compound  symmetry  method  B0 [GPa]
orthorhombic Sr23ScSn4O32  Cmmm  ML-r²SCAN  95
orthorhombic La11Rh4In9  Cmmm  ML-r²SCAN  59